Estimated by a model fitted to DFT

## P6_3/mmc Nb4AlC3(0001) with a Cmce CoGe2(201) overlayer
ML-predicted r2SCAN+rVV10 results
work of separation W_sep: 4.2 J m⁻²

## I4/mmm TaNi2(001) with a P6_3/mmc Er(10-11) overlayer
ML-predicted r2SCAN+rVV10 results
work of separation W_sep: 3.9 J m⁻²

## Pm-3m LaSn3(100) with an I4_1/amd Sn(101) overlayer
ML-predicted r2SCAN+rVV10 results
work of separation W_sep: 1.3 J m⁻²

## P6/mmm ScB2(10-11) on Pm-3m NbRh3(110)
ML-predicted r2SCAN+rVV10 results
work of separation W_sep: 4.2 J m⁻²

## I4/mcm Ta2Ni(110) on P-3m1 BaMg2Bi2(0001)
ML-predicted r2SCAN+rVV10 results
remark: this method failed a lab check: work of separation
work of separation W_sep: 2.7 J m⁻²

## Pnma CaTiO3(001) with a P4/mmm MnIr(110) overlayer
ML-predicted r2SCAN+rVV10 results
remark: this method failed a lab check: work of separation
work of separation W_sep: 1.7 J m⁻²

## interface between Pt(001) and TiN(001)
ML-predicted r2SCAN+rVV10 results
remark: this method has passed no lab check, and failed one on pairs that react
work of separation W_sep: 3.1 J m⁻²

## P2_1/m V2O5(001) with an Imm2 Cu2SnTe3(101) overlayer
ML-predicted r2SCAN+rVV10 results
remark: this method failed a lab check: work of separation
work of separation W_sep: 0.7 J m⁻²

## interface between Rh(001) and ZrSi(210)
ML-predicted r2SCAN+rVV10 results
remark: this method has passed no lab check, and failed one on pairs that react
work of separation W_sep: 5 J m⁻²

## Pm-3m TaIr3(111) on P4/mmm TiAl(101)
ML-predicted r2SCAN+rVV10 results
work of separation W_sep: 5.5 J m⁻²

## I4_1/a CaMoO4(112) with a Pmn2_1 Ag3AsS4(010) overlayer
ML-predicted r2SCAN+rVV10 results
work of separation W_sep: 0.5 J m⁻²

## I4/mcm Mo2B(001) with a Pm-3m HfRu(111) overlayer
ML-predicted r2SCAN+rVV10 results
work of separation W_sep: 4.9 J m⁻²